Machine-learning estimates, not calculations

## I41/amd TbPO4(100) on I-42m Cu2CdSnTe4(101)
estimated r²SCAN+rVV10 results
ideal work of separation: 0.41 J/m^2

## L12 NbRh₃ (111)/B2 VTc (111)
estimated r²SCAN+rVV10 results
ideal work of separation: 4.59 J/m^2